Surrogate-model predictions

{"compound": "antifluorite K2Te (111) with a β-TeO3 (0001) overlayer", "method": "estimated r²SCAN+rVV10", "ideal work of separation [J/m²]": 1.02}